Machine-learning estimates, not calculations

crystal, case, functional, remark, donor level (+/0) below Ec [eV]
monoclinic HfO₂, nearest-neighbor Nb_Hf–Liᵢ pair, estimated HSE06, shallow levels aren't counted, 1.54